Neural-network predictions for known or invented materials (not first-principles results):

We ran ML-r²SCAN with HSE06 band edges on Ti3Sb on SiGe(110) (remark: this method failed a lab check) and found that its electron barrier is 0.5 eV.
We ran ML-r²SCAN with HSE06 band edges on Ni2In3 on ZnO(10-10) (remark: this method failed a lab check) and found that its electron barrier is 0.1 eV.
We ran ML-r²SCAN with HSE06 band edges on Re/F-terminated diamond (110) (remark: this method failed a lab check) and found that its electron barrier is 1.2 eV.
When AuSb₂/Ge (111) is calculated with ML-r²SCAN with HSE06 band edges (remark: this method failed a lab check), the electron barrier is 0.6 eV.
We ran ML-r²SCAN with HSE06 band edges on Pd₂Ga/InGaP₂ (110) (remark: this method failed a lab check) and found that its electron barrier is 0.9 eV.
We ran ML-r²SCAN with HSE06 band edges on CuAl/diamond (110) (remark: this method failed a lab check) and found that its electron barrier is 4.4 eV.
When Ti₃Au/AlSb (001) is calculated with ML-r²SCAN with HSE06 band edges (remark: this method failed a lab check), the electron barrier is 0.9 eV.
When Rh₂P/H-terminated diamond (001) is calculated with ML-r²SCAN with HSE06 band edges (remark: this method failed a lab check), the electron barrier is 4.9 eV.
We ran ML-r²SCAN with HSE06 band edges on La3S4 on 4H-SiC(000-1) (remark: this method failed a lab check) and found that its electron barrier is 2.3 eV.
When YIn₃/InGaP₂ (001) is calculated with ML-r²SCAN with HSE06 band edges (remark: this method failed a lab check), the electron barrier is 0.5 eV.
When Au₂Pb/3C-SiC (001) is calculated with ML-r²SCAN with HSE06 band edges (remark: this method failed a lab check), the electron barrier is 0.4 eV.
When α-FeSi₂/InAlAs₂ (001) is calculated with ML-r²SCAN with HSE06 band edges (remark: this method failed a lab check), the electron barrier is 0.6 eV.
When MgLa on ZnO(0001) is calculated with ML-r²SCAN with HSE06 band edges (remark: this method failed a lab check), the electron barrier is -0.2 eV.
We ran ML-r²SCAN with HSE06 band edges on V₅Si₃/GaN (000-1) (remark: this method failed a lab check) and found that its electron barrier is 0.6 eV.
When LuB₂/AlGaAs₂ (110) is calculated with ML-r²SCAN with HSE06 band edges (remark: this method failed a lab check), the electron barrier is 0.8 eV.